Calculated results with some random noise added

[approximate HSE06] polar orthorhombic HfO2 (space group Pca21), La substituting for Hf as a nearest neighbour of a vacant O site: energy gain upon La_Hf(-1) + v_O(+1) → La_Hf–v_O(0) = 1.05 eV